Surrogate-model predictions

ML-estimated r2SCAN+rVV10 predicts that RbTmS2 (0001) with an YGe3 (010) overlayer (remark: this method failed a lab check: work of separation) has a work of separation W_sep of 0.42 J m⁻².